Estimates, from a fitted model

For each compound: ML-estimated modulus of compression [gigapascals]; ML-estimated average volume per atom [Å³]
GdOs<sub>4</sub>Sb<sub>12</sub> = 110 23.3
Ba2Mg7Si5O19 = 110 11.69
OC<sub>6</sub> = 69 9.78
Ba5P3H = 32 31.7
NiH<sub>2</sub>SeO<sub>5</sub> = 54 10.27
FeH<sub>6</sub>Zr<sub>2</sub> = 120 8.08
AlLiMnO3 = 140 9.79
V<sub>0.55</sub>Ti<sub>0.45</sub> = 130 15.53
Rb<sub>2</sub>CaO<sub>2</sub> = 41 21.0
Lu<sub>10</sub>CuAl<sub>3</sub> = 61 25.0
Ti<sub>4</sub>Re<sub>2</sub>O = 240 14.08
Ca<sub>3</sub>Al<sub>2</sub>Ge<sub>6</sub>O<sub>18</sub> = 120 11.98
FeSi(OH)<sub>6</sub> = 68 8.06
Ba<sub>0.92</sub>Ni<sub>4</sub>Sb<sub>7</sub>Sn<sub>5</sub> = 80 23.2
Ni<sub>0.9</sub>Pt<sub>0.1</sub> = 200 11.40
Yb<sub>2</sub>HgS<sub>4</sub> = 72 24.1